Machine-learning estimates, not calculations

## AlAs, La_Al with a neighbouring V_Al, q = -3, zinc-blende
estimated r2SCAN results
migration enthalpy: 2.35 eV

## HfZrO4 (space group Pc), La on the Zr sublattice immediately neighbouring a single Ta atom replacing Zr, an ordered alloy
estimated HSE06 results
fixed-charge binding energy (q = +2): 0.01 eV

## SnO, mobile interstitial Ge, q = +4, tetragonal
ML-estimated HSE06 results
diffusion barrier: 1.12 eV

## tetragonal SrTiO3 (space group I4/mcm), Sn on the Sr site next to a Zr_Ti substitution
surrogate HSE06 results
complex binding energy with E_F at the conduction band's bottom: -0.04 eV

## β-Si3N4, Te_N-V_Si pair
estimated HSE06 results
defect-pair binding energy for Te_N(+2) + v_Si(0) → Te_N–v_Si(+2): 7.07 eV

## ZrO2 (space group P42/nmc), Sb migration by the interstitial mechanism, tetragonal, charge +5
surrogate r2SCAN results
migration barrier: 2.86 eV

## monoclinic HfO2 (space group P21/c), first-neighbour pair formed by a single W atom replacing Hf and the As-on-Hf substitution
estimated HSE06 results
remark: shallow levels aren't counted
thermodynamic charge transition level (+2/0) from the valence band: 3.06 eV

## wurtzite AlN, nearest-neighbor pair of substitutional Ti on the Al sublattice and Mn substituting for Al
ML-HSE06 results
remark: shallow levels aren't counted
E_C − ε(+2/+1): 4.86 eV